Estimates, from a fitted model

For each compound: ML-estimated point of fusion [K]; ML-estimated hardness H [GPa]
AlHoBr6 | 690 0.83
YbSm2 | 1200 0.427
F2 | 78 0.52
SiRh2 | 1900 8.2
Yb2(SO4)3 | 1100 4.65
Ag6CaO4 | 1200 2.02
Ag0.97Cu0.03Cl | 690 0.120
I3Cl13 | 310 0.71